Machine-learning estimates, not calculations

| crystal | theory | remark | ideal work of separation [J/m2] |
|---|---|---|---|
| tetragonal MoSi2(001)/anti-Ruddlesden-Popper Ca4P2O(001) interface | ML-r²SCAN+rVV10 | this method failed a lab check: work of separation | 1.19 |
| monoclinic Pd5B2(100)/fcc Au(110) interface | ML-r²SCAN+rVV10 | - | 2.69 |
| hexagonal CdS(10-10)/hexagonal MnTe(10-10) interface | ML-r²SCAN+rVV10 | - | 0.81 |
| tetragonal Ga2AsP(100) [zincblende (110)]/rhombohedral CaPtF6(01-12) interface | ML-r²SCAN+rVV10 | - | 0.69 |
| fcc Rh(110)/fluorite-type PtIn2(111) interface | ML-r²SCAN+rVV10 | - | 3.42 |
| Im-3m W(110) on P63/mmc Ti3Al(0001) | ML-r²SCAN+rVV10 | - | 5.45 |
| P4/mcc TaTe4(110) on Cmcm YGe(111) | ML-r²SCAN+rVV10 | - | 1.05 |
| Pm-3m Sc3InN(110) on Fd-3m Ge(110) | ML-r²SCAN+rVV10 | this method failed a lab check: work of separation | 2.36 |
| tetragonal ThOS(001)/cubic NaCl(100) interface | ML-r²SCAN+rVV10 | - | 0.61 |
| Fm-3m HoS(100) on I4/mmm Gd2BiO2(001) | ML-r²SCAN+rVV10 | - | 2.06 |
| P4/mmm NbRu(101) on Fm-3m LiI(100) | ML-r²SCAN+rVV10 | this method failed a lab check: work of separation | 0.72 |
| zircon-type CaCrO4(100)/hexagonal CdSe(10-10) interface | ML-r²SCAN+rVV10 | - | 0.34 |